Surrogate-model predictions

Q: What does ML-estimated r2SCAN+rVV10 give for Cu(100) [Fm-3m] deposited on RuIn3(001) [P42/mnm] (remark: this method failed a lab check: work of separation)?
A: The work of separation is 2.23 J/m².